A fitted model's guesses (not first-principles results):

ML-HSE06 predicts that ordered Sr0.5Ca0.5Gd3N2 (Pmna, No. 53) has a predicted band gap of 0.0 eV.
ML-r2SCAN+rVV10 gives (As4SeS2)(As4S3)2 (Cm, No. 8) a shear modulus of 6 GPa.
ML-r2SCAN gives Te8MoPdPt (P-1) an energy of formation of -0.2 eV per atom.
ML-r2SCAN predicts that BaGe3 (P63/mmc) has a shear modulus of 20 GPa.